Surrogate-model predictions

cubic TmNiSb(110) deposited on tetragonal AgAlTe$_2$(110) was studied in ML-predicted r2SCAN+rVV10, where its work of separation equals 1.53 J/m².

Within ML-predicted r2SCAN+rVV10, R-3 Ba2BiSbO6(01-12) on P63/mmc InGaO3(11-20) is found to have a work of separation of 1.49 J/m².

Within ML-predicted r2SCAN+rVV10, Fm-3m Ag(111) on P-3m1 TiTe2(0001) is found to have a work of separation of 0.96 J/m².

Within ML-predicted r2SCAN+rVV10, Fd-3m YPt2(111) on P6/mmm NbB2(0001) is found to have a work of separation of 5.06 J/m².

cubic Au(110) deposited on orthorhombic Cr$_3$C$_2$(101) was studied in ML-predicted r2SCAN+rVV10, where its work of separation equals 3.04 J/m².

Within ML-predicted r2SCAN+rVV10, P4132 Ta3Al2C(110) on P4/nmm Ta2Se(001) is found to have a work of separation of 1.18 J/m².

hexagonal HfB$_2$(10$\bar{1}$1) deposited on cubic FeRh(110) was studied in ML-predicted r2SCAN+rVV10, where its work of separation equals 4.59 J/m².

cubic YRh$_2$(110) deposited on cubic RbI(100) was studied in ML-predicted r2SCAN+rVV10 (remark: this method failed a lab check: work of separation), where its work of separation equals 0.7 J/m².